1. ScSbTe in P213, no. 198: ML-DFT (r2SCAN) phonon free energy F_ph(1000 K) -455 meV per atom